Machine-learning estimates, not calculations

the PtSi (011)/CaIn₂P₂ (0001) interface was studied in surrogate r2SCAN+rVV10 (remark: this method failed a lab check: work of separation), where its work of separation equals 2.02 J/m^2. Within surrogate r2SCAN+rVV10, the TiGa₃ (112)/ZrSi (010) interface is found to have a work of separation of 2.94 J/m^2. the LaZn (100)/BaNbO₃ (100) interface was studied in surrogate r2SCAN+rVV10, where its work of separation equals 2.4 J/m^2. the PaIr₃ (100)/BaNbO₃ (110) interface was studied in surrogate r2SCAN+rVV10, where its work of separation equals 2.32 J/m^2. Im-3m Na(110) on C2/m CoGe(110) was studied in surrogate r2SCAN+rVV10, where its work of separation equals 1.51 J/m^2. the Ag (110)/LaGaO₃ (100) interface was studied in surrogate r2SCAN+rVV10 (remark: this method failed a lab check: work of separation), where its work of separation equals 0.87 J/m^2. Within surrogate r2SCAN+rVV10, the CaCO₃ (213̄4)/BaCu₂Se₂ (001) interface is found to have a work of separation of 0.89 J/m^2. the Ba₂ZrO₄ (001)/AgCd₂GaS₄ (100) interface was studied in surrogate r2SCAN+rVV10, where its work of separation equals 0.76 J/m^2. the Y₄C₅ (110)/rhombohedral InSe (0001) interface was studied in surrogate r2SCAN+rVV10 (remark: this method failed a lab check: work of separation), where its work of separation equals 0.89 J/m^2. the CaMg₂N₂ (101̄1)/MgTe₂ (100) interface was studied in surrogate r2SCAN+rVV10, where its work of separation equals 0.58 J/m^2. Within surrogate r2SCAN+rVV10, the Cd (0001)/Zr₂Si (101) interface is found to have a work of separation of 2.12 J/m^2. the Fe₂B (211)/Rb₂O (111) interface was studied in surrogate r2SCAN+rVV10 (remark: this method failed a lab check: work of separation), where its work of separation equals 0.44 J/m^2. Pm-3m HoHg(100) on Fm-3m LaMg3(110) was studied in surrogate r2SCAN+rVV10, where its work of separation equals 2.06 J/m^2. a Bi (0001) coating on C-terminated Ti₃AlC (001) (antiperovskite type) was studied in surrogate r2SCAN+rVV10 (remark: this method has passed no lab check, and failed one on pairs that react), where its work of separation equals 1.59 J/m^2. the Rb₂PtC₂ (101̄0)/Ba₃GeO (010) interface was studied in surrogate r2SCAN+rVV10, where its work of separation equals 0.56 J/m^2. Within surrogate r2SCAN+rVV10, a CuPd (110) coating on HfSi₂ (101) (C49 type) (remark: this method has passed no lab check, and failed one on pairs that react) is found to have a work of separation of 3.45 J/m^2. Cmcm LaRh(010) on Fm-3m Co2MnGa(110) was studied in surrogate r2SCAN+rVV10, where its work of separation equals 2.64 J/m^2. Within surrogate r2SCAN+rVV10, P63/mmc Be(10-10) on P-3m1 HfS2(0001) (remark: this method failed a lab check: work of separation) is found to have a work of separation of 0.54 J/m^2. Within surrogate r2SCAN+rVV10, a RuAl (110) coating on Sr-terminated SrHfO₃ (010) (orthorhombic perovskite type) (remark: this method failed a lab check: a work of adhesion's change between two substrates) is found to have a work of separation of 0.95 J/m^2. Within surrogate r2SCAN+rVV10, a Nb (110) coating on B-terminated MgB₂ (101̄4) (aluminium diboride type) (remark: this method has passed no lab check, and failed one on pairs that react) is found to have a work of separation of 3.12 J/m^2. Within surrogate r2SCAN+rVV10, Pm-3m ScPt3(100) on Cmc21 BaMgF4(010) (remark: this method failed a lab check: work of separation) is found to have a work of separation of 0.98 J/m^2. the CoPt (001)/LaZn (110) interface was studied in surrogate r2SCAN+rVV10, where its work of separation equals 3.75 J/m^2. the monoclinic MoO₂ (010)/YB₆ (111) interface was studied in surrogate r2SCAN+rVV10, where its work of separation equals 2.17 J/m^2. Within surrogate r2SCAN+rVV10, the Nb₃Sn (110)/cubic LaAlO₃ (110) interface (remark: this method failed a lab check: work of separation) is found to have a work of separation of 2.22 J/m^2. Within surrogate r2SCAN+rVV10, the V₃Sn (100)/Ni₃S₂ (101̄1) interface is found to have a work of separation of 2.96 J/m^2. Within surrogate r2SCAN+rVV10, P-3m1 MgCl2(0001) on Fm-3m MgS(100) is found to have a work of separation of 0.21 J/m^2. Fm-3m LiCl(100) on I41/a SrMoO4(001) was studied in surrogate r2SCAN+rVV10, where its work of separation equals 0.37 J/m^2. Pm-3m YB6(111) on P-4m2 AlGaAs2(100) [zincblende (110)] was studied in surrogate r2SCAN+rVV10 (remark: this method failed a lab check: work of separation), where its work of separation equals 1 J/m^2. Cmcm ScSi(010) on Fm-3m SrS(100) was studied in surrogate r2SCAN+rVV10 (remark: this method failed a lab check: work of separation), where its work of separation equals 0.61 J/m^2. the Cu₃Au (110)/BiI₃ (011̄2) interface was studied in surrogate r2SCAN+rVV10 (remark: this method failed a lab check: work of separation), where its work of separation equals 1.07 J/m^2. Within surrogate r2SCAN+rVV10, the ScNi₂ (111)/Os (0001) interface is found to have a work of separation of 5.19 J/m^2. Within surrogate r2SCAN+rVV10, the YPt₂ (111)/TmIn₃ (100) interface is found to have a work of separation of 3 J/m^2.